None of the values below was calculated or measured; each is a machine-learned estimate of what the named method would yield. Some random noise has been added.

The association energy (energy released on pairing, with all species neutral) obtained with surrogate HSE06 for a single Pt atom replacing Si paired with the Cr interstitial at nearest-neighbour distance in Si is about 1.89 eV.
What does surrogate r2SCAN+rVV10 give for the film-substrate work of separation (including relaxation, with the impurity remaining on the surface where it is more stable) of RuAl(110) in contact with rhombohedral MoB2-type MoB2(10-14) across an interface containing 4.3 S atoms per square nanometre (remark: this method has passed no lab check, and failed one on pairs that react)? 1.58 J/m2.
Modelling a vacancy with one Ga on neighbouring lattice sites in silicon after capturing the S_i defect with surrogate HSE06, one finds that the neutral-interstitial binding energy is 5.39 eV.
We report the surrogate r2SCAN work of separation for the Cu(001)/VSi-ended V3Si(001) (A15 structure) interface with 13.8 atoms/nm² of O (remark: not checked against measurements) as 0.6 J/m2.
Based on surrogate HSE06, the overall cluster binding energy (all species neutral, positive when more stable than the fully separated parts) for the dopant-decorated vacancy BGa2V in silicon is estimated at 3.68 eV.
Within the surrogate r2SCAN approximation, the dopant segregation energy (positive if the dopant prefers the semiconductor interior to every interface site) for Be substituting for Si where YSi meets SiGe(110) (remark: an idealized interface) takes the value -1.0 eV.
Method: surrogate r2SCAN+rVV10; property: work of adhesion (energy per area to part the interface into relaxed surfaces, leaving the impurity where the energy is lower); structure: CuPd(110) on bixbyite-type In2O3(110) with 9.6 atoms of B per square nanometre between them (remark: this method failed a lab check: a work of adhesion's change between two substrates); value: 1.8 J/m2.
Estimated interfacial work of separation (both surfaces relaxed, impurity retained by the one that binds it more strongly) for Pd(111)/rock salt-type TiN(110) with 2.3 atoms/nm² of H between film and substrate (remark: this method has passed no lab check, and failed one on pairs that react) (surrogate r2SCAN+rVV10): 3.2 J/m2.
According to surrogate r2SCAN, the minimum segregation energy (interface minus semiconductor interior, at the most favourable site) for a single H interstitial in the interfacial region of amorphous TiO2/Ge(001) (remark: an idealized interface; a learned potential made the glass) equals about -2.04 eV.
Result for the Pd interstitial and the Au interstitial side by side in Ge, surrogate HSE06 level, pair binding energy (energy of the isolated neutral defects minus that of the neutral pair): 0.98 eV.
As for the N interstitial located at the Si(001)/Y2C boundary (remark: an idealized interface), the bulk-to-interface segregation energy with surrogate r2SCAN comes out at -4.04 eV.
The relaxed work of separation (cost per unit area of detaching the film, with the impurity on the more favourable face) obtained with surrogate r2SCAN for Au(111) in contact with SiC(110) (zinc blende structure) across an interface containing an amount of Zr equivalent to 1/4 ML (remark: not checked against measurements) is 1.7 J/m².
The binding energy (cost of moving the two defects far apart, all species neutral) obtained with surrogate HSE06 for the 1NN complex of an interstitial Zn atom with an interstitial Mn atom in InGaZnO4 is -0.2 eV.
